In place of calculations or measurements, all entries below give a machine-learned model's estimate of what the named method would yield. Some random noise has been added.

Applied to an interstitial Ti atom at the germanium(111) face beneath a layer of silver (remark: an idealized interface), ML-predicted r2SCAN gives the interface segregation energy (lowest-energy interface site minus semiconductor bulk site) as -1.62 eV.
Applied to a layer of scandium(0001) on a substrate of B-terminated hafnium diboride (0001) with an amount of O equivalent to 1/4 ML sandwiched between them (remark: not checked against measurements), ML-predicted r2SCAN gives the relaxed separation work as 6.6 J m⁻².
For the gold(111)/TiO2-terminated strontium titanate (001) interface with a sheet density of 2.2e14 Cl atoms per cm² (remark: this method failed a lab check: a work of adhesion's change between two substrates), the ML-predicted r²SCAN+rVV10 relaxed separation work (lower of the values for leaving the impurity on the film or on the substrate) is 0.39 J m⁻².
Property: segregation energy; system: the niobium digermanide/silicon(100) interface with interstitial Pd (remark: an idealized interface); ML-predicted r2SCAN value: about -2.0 eV.
The ML-predicted HSE06 result for the E_b (neutral pair from neutral constituents, isolated defects minus complex) of the Sc_i-Y_Si complex in zinc blende SiGe (chemically ordered alloy) is 2.47 eV.
The ML-predicted r2SCAN work of separation after relaxation for the indium(101)/La-terminated lanthanum oxyorthosilicate (010) boundary decorated with 7.3 atoms of C per square nanometre (remark: not checked against measurements) is 0.2 J m⁻².
Q: What is the ML-predicted HSE06 binding energy of the complex (isolated defects minus complex) for neutral defects for a nearest-neighbor Ca_{Si}–O_{i} pair in diamond cubic silicon? A: 1.72 eV.
